These calculated values have been blurred a little, so none is exact.

The table lists the approximate r2SCAN upper bound to the energy barrier for migration in three dimensions for interstitial Ga diffusion in silicon carbide (P63mc, No. 186, 4H, +1 charge state) as about 3.17 eV.
The upper bound to the energy barrier for migration in three dimensions that approximate r2SCAN assigns to interstitial Ta diffusion in hafnia (P21/c, No. 14, monoclinic, +2 charge state, unpaired electrons: 1) is 2.9 eV.
Entry for migration of the F_{O}–V_{O} pair in zirconium dioxide (P42/nmc, No. 137, tetragonal, +3 charge state) (remark: The guest and the vacancy have formal charges of one sign, so they may repel, and be kept together only by the definition): approximate r2SCAN upper bound to the energy barrier for migration in three dimensions = 1.19 eV.
For reference, the approximate r2SCAN upper bound to the energy barrier for migration in three dimensions for interstitial Pd diffusion in gallium(III) oxide (C2/m, No. 12, β-phase, neutral) is about 2.24 eV.
